The following values are all machine-learning estimates of the named functional's results, rather than calculations or measurements. Some random noise has been added.

Within estimated r2SCAN, the best-site segregation energy for an interstitial Hf atom where Nb3Pt meets Si(110) (remark: an idealized interface) comes to -2.7 eV.
Here the bulk-to-interface segregation energy for Ag at an interstitial site at the boundary between Si(111) and a film of TiAl3 (remark: an idealized interface) is given by estimated r2SCAN as -2.7 eV.
[estimated r2SCAN] The segregation energy (dopant energy at the best interface site minus that inside the semiconductor) for Se occupying one Si site in the interfacial region of Re (hcp)/Si(001) (remark: an idealized interface) is -2.1 eV.
At the estimated r2SCAN level, the segregation energy per dopant atom for a single Cu interstitial at the Mo/Ge(001) interface (remark: an idealized interface) is about -1.2 eV.
What does estimated r2SCAN give for the dopant segregation energy (positive if the dopant prefers the semiconductor interior to every interface site) of a substitutional Zn atom sitting between the YGe (CrB type) film and the Si(001) surface (remark: an idealized interface)? -1.7 eV.
Next is Be substituting for Si where amorphous Al2Ti2O7 meets Si(001) (remark: an idealized interface; a learned potential made the glass), where estimated r2SCAN puts the interfacial segregation energy (energy at the preferred interface site, taking the semiconductor interior as zero) at -0.7 eV.
Here the segregation energy (best interface site versus semiconductor bulk, negative values favour pile-up) for the Ti/Ge(001) heterointerface hosting a single Sn atom replacing Ge (remark: an idealized interface) is given by estimated r2SCAN as -0.58 eV.
If you need the segregation energy for the MoAl5/Si(111) interface with vanadium at an interstitial site (remark: an idealized interface), estimated r2SCAN gives about -2.3 eV.
